1. glassy Zr19.9Lu6.7Ta4.7Ti2.4O66.3: ML-r2SCAN with HSE06's shift (remark: a learned potential made the glass; this method failed a lab check) estimated Tauc band gap 4.66 eV
2. glassy GeSbTeSe (atomic ratio Ge:Sb:Te:Se = 16:22:28:34): ML-r2SCAN with HSE06's shift (remark: a learned potential made the glass; this method failed a lab check) estimated Tauc band gap 0.99 eV